Estimated by a model fitted to DFT

Crystal  Symmetry  Case  Method  Remark  Result
α-quartz silicon(IV) oxide  P3221  C-on-Si substitution adjacent to an Ag-on-Si substitution  ML-predicted HSE06 hybrid DFT  shallow levels aren't counted  transition level above valence band (0/-1) 1.95 eV
β-trisilicon tetranitride  -  vacancy on the N sublattice adjacent to a Zn-on-Si substitution  ML-predicted HSE06 hybrid DFT  shallow levels aren't counted  transition level above valence band (+2/+1) 0.05 eV